Al4GeO7 [Pmn21]; ML-HSE06; predicted band-gap energy: 5.11 eV
LaPrS3 [I-4m2]; ML-DD-r²SCANH with spin-orbit coupling (remark: 4f levels left out); predicted band-gap energy: 1.75 eV
BaCuO(AsO4) [C2/c]; ML-HSE06; predicted band-gap energy: 2.22 eV
HgZn2Si3As6 [C2]; ML-DD-RSH-CAM with spin-orbit coupling; predicted band-gap energy: 1.50 eV
SrLa2Te4 [Pnma]; ML-HSE06; predicted band-gap energy: 1.55 eV
U3Cd2GaCu3S11 [P63]; ML-HSE06; predicted band-gap energy: 1.71 eV
Ba3Co2F12 [Pn-3m]; ML-HSE06; predicted band-gap energy: 4.47 eV
Ce5Al4Sn3Mo [Cm]; ML-HSE06; predicted band-gap energy: 0.00 eV